{"formula": "Pt₂B(0001)/CaIn₂P₂(0001) interface", "xc": "ML-r2SCAN+rVV10 with HSE06 band edges", "remark": "this method failed a lab check", "Schottky barrier to the valence band [eV]": -0.1}
{"formula": "Pnma PdSi(011) on P63/mmc MoS2(0001)", "xc": "ML-r2SCAN+rVV10 with HSE06 band edges", "remark": "this method failed a lab check", "Schottky barrier to the valence band [eV]": 0.9}